Estimates, from a fitted model

Columns: ML-estimated Debye temperature [K]; ML-estimated linear thermal expansivity [10⁻⁶/K]; ML-estimated formation enthalpy [eV/atom]
Ag2GeSe4Sr (Ama2) | 176 15 -0.76
Mn0.14AlFe1.86B2 | 679 13 -0.36
C2O | 297 30 -0.15
BaFeS2 (P4/nmm) | 261 14 -1.48
NbPd | 338 9 -0.32
Tl(NiO)2 | 225 16 -0.86
As7Sr3 | 243 14 -0.78
NbCdV2 (Fm-3m) | 296 9 0.04
Pt0.6Ru0.4 | 361 7.7 0.01
O28Si2Ti3W6 | 393 -2.2 -2.55
InTl | 86.4 32 -0.03
Ba2O6OsSe | 284 14 -2.08
Bi1.5Pb0.5Pd (I4/mmm) | 156 17 -0.23
Ir3Si2Y | 385 7.5 -0.96
Hf2CoNi4As4 | 315 12 -0.64
Ba4Fe5 | 147 19 0.14
Co2In5 | 278 16 -0.07
Si8Ta7W3 (P6/mmm) | 415 7.2 -0.50
Mn2As0.97Ge0.03 | 293 23 -0.27
BaBr2O6Te2 | 221 18 -1.54
LaCo2P1.2Ge0.8 | 374 12 -0.88
SrBi2 | 148 19 -0.67
As0.03P0.97 | 303 10 -0.02
O25P6Si2Sn3 | 516 6.3 -2.48
BeFeSb (F-43m) | 366 14 -0.11
BaRh2P1.98Si0.02 | 295 11 -1.03
Mg0.96Pb0.04Sc3Ru2 (P4/mmm) | 326 11 -0.51
Ag4Ni | 244 17 0.11
CaRhSi3 | 374 12 -0.62
Al12Os4Pr | 393 10 -0.51
Ag2Ca2Hg2S5 | 206 15 -0.95
Ag3FeO12Ru4 | 334 7.4 -0.99